amorphous Ti27.8W4.2O68.1
functional: ML-r²SCAN
remark: a learned potential made the glass
dielectric constant κ (static): 28

K2Pt(SeN)6 (space group P-31m)
functional: ML-HSE06
electronic part of the relative permittivity (εel): 4.7